| Compound | Space group | Method | Remark | Result |
|---|---|---|---|---|
| amorphous Al57Se43 | - | ML-r2SCAN+rVV10 | a learned potential made the glass | mass density (ρ) 3.4 g/cm^3 |
| interface of Ge with Si$_{0.9375}$Ge$_{0.0625}$, coherently strained to (110)-oriented GaAs | - | ML-HSE06+SOC | this method failed a lab check | ΔE$_{v}$ (Ge relative to Si$_{0.9375}$Ge$_{0.0625}$) 0.6 eV |
| C5H4IAsO | Pna21 | ML-r2SCAN+rVV10 | - | heat of formation -0.1 eV per atom |
| In(101)/single-layer BiOBr contact | - | ML-r2SCAN+rVV10 | - | unrelaxed work of separation W$_{sep}$ 0.3 J m-2 |
| amorphous Zr88In7Hf5 oxide | - | ML-r2SCAN+rVV10 | a learned potential made the glass | energy of formation -3.6 eV per atom |
| Nb2AlC on Ge(111) | - | ML-r2SCAN | - | areal energy density of the interface 0.4 J m-2 |
| BaSnO3/AgNbO3 on Ba0.5Pb0.5TiO3(001) | - | an ML model of a dielectric-dependent hybrid+SOC | this method failed a lab check | ΔE$_{c}$ (AgNbO$_{3}$ relative to BaSnO$_{3}$) -0.1 eV |
| Sn$_{2}$WO$_{5}$ | No. 12 | ML-r2SCAN | - | effective hole mass 2.2 m_e |